Estimated by a model fitted to DFT

According to estimated r2SCAN+rVV10, trigonal Ta<sub>2</sub>C (01-11) on cubic PrCd (110) has an ideal work of separation of 2.5 J/m2. At the estimated r2SCAN+rVV10 level, P42/mnm V8N(110) on I4/mcm Ba3TiS5(001) (remark: this method failed a lab check: work of separation) shows an ideal work of separation of 1.5 J/m2. At the estimated r2SCAN+rVV10 level, orthorhombic CaAg (010) on cubic Ar (111) (remark: this method failed a lab check: work of separation) shows an ideal work of separation of 0.1 J/m2. At the estimated r2SCAN+rVV10 level, F-43m BAs(110) on R-3m RbTmS2(10-14) shows an ideal work of separation of 0.5 J/m2. According to estimated r2SCAN+rVV10, hexagonal Hf (10-11) on orthorhombic Pd<sub>3</sub>S (001) has an ideal work of separation of 4.3 J/m2. At the estimated r2SCAN+rVV10 level, Pmmn Cu3Sn(100) on Fm-3m Cu(111) shows an ideal work of separation of 2.7 J/m2. At the estimated r2SCAN+rVV10 level, P-4m2 InGaSb2(001) [zincblende (100)] on Pnma YCuS2(100) shows an ideal work of separation of 0.5 J/m2. According to estimated r2SCAN+rVV10, cubic LaB<sub>6</sub> (111) on cubic DyH<sub>2</sub> (111) has an ideal work of separation of 1.6 J/m2.